# A fitted model's guesses for materials that may not exist (not first-principles results)

According to ML-r2SCAN+U, tetragonal nickel fluoride (I4/m) has a F_vib(50 K) of 54.2 meV per atom.
According to ML-r2SCAN+rVV10, non-crystalline SrO-ZrO2-MgO-GeO2 (molar ratio 63:20:9:8) (remark: a learned potential made the glass) has an average cation coordination number of 5.73.